Estimates from a network trained on simulations for possibly hypothetical materials.

formula  space group  method  remark  result
MgMnO3  P63/mmc  ML-r2SCAN+U  -  effective mass (holes) 2.8 m₀
amorphous germanium boron oxide (B/(Ge+B) = 0.08)  -  ML-DFT-r2SCAN  a learned potential made the glass  εs 5.4
Pb(001) bonded to scheelite-structured CaWO4(001)  -  ML-r2SCAN+rVV10  this method failed a lab check  interfacial work of separation 0.3 J/m2
W–Nb–Ni–Mo metallic glass (46 at.% W, 21 at.% Nb, 20 at.% Ni and 13 at.% Mo)  -  ML-DFT-r2SCAN  a learned potential made the glass  mass density ρm 13.8 g/cm³